Estimated by a model fitted to DFT

| compound | functional | remark | work of separation [J/m²] |
|---|---|---|---|
| CoSn2 (101) (I4/mcm) deposited on Ta6S (10-1) (C2/c) | estimated r2SCAN+rVV10 | - | 2.79 |
| P42/mnm MoO2(100) on Fm-3m Ni(111) | estimated r2SCAN+rVV10 | - | 1.69 |
| LuMg (100) (Pm-3m) deposited on Ga2Se3 (010) (Cc) | estimated r2SCAN+rVV10 | this method failed a lab check: work of separation | 2.63 |
| Y (0001) deposited on MoB2 (01−12) | estimated r2SCAN+rVV10 | this method has passed no lab check, and failed one on pairs that react | 3.59 |
| Ti2InN (0001) (P63/mmc) deposited on As (0001) (R-3m) | estimated r2SCAN+rVV10 | - | 2.84 |
| YB2 (10-11) (P6/mmm) deposited on Sc2C (10-10) (P-3m1) | estimated r2SCAN+rVV10 | - | 1.81 |
| PtTe (0001) (R-3m) deposited on LaBr3 (10-10) (P63/m) | estimated r2SCAN+rVV10 | this method failed a lab check: work of separation | 0.23 |
| ScSi (111) (Cmcm) deposited on Ir (111) (Fm-3m) | estimated r2SCAN+rVV10 | - | 4.43 |
| TaN (100) (Fm-3m) deposited on LaSn3 (110) (Pm-3m) | estimated r2SCAN+rVV10 | - | 1.23 |
| Rh(001) on V2C(111) (ζ-Fe2N structure) | estimated r2SCAN+rVV10 | this method has passed no lab check, and failed one on pairs that react | 5.06 |
| LaPt2 (111) (Fd-3m) deposited on BaNiO3 (10-10) (P63/mmc) | estimated r2SCAN+rVV10 | this method failed a lab check: work of separation | 3.03 |
| Pm-3m TaIr3(100) on I4/mmm K2MgH4(001) | estimated r2SCAN+rVV10 | this method failed a lab check: work of separation | 1.37 |
| ErAs (100) (Fm-3m) deposited on Ge (100) (Fd-3m) | estimated r2SCAN+rVV10 | this method failed a lab check: work of separation | 1.37 |
| MgAu (100) (Pm-3m) deposited on La4O4Se3 (110) (Amm2) | estimated r2SCAN+rVV10 | this method failed a lab check: work of separation | 1.86 |
| V (100) (Im-3m) deposited on BaS (100) (Fm-3m) | estimated r2SCAN+rVV10 | this method failed a lab check: work of separation | 1.08 |
| Ru (0001) deposited on LaGaO3 (010) | estimated r2SCAN+rVV10 | this method failed a lab check: a work of adhesion's change between two substrates | 2.24 |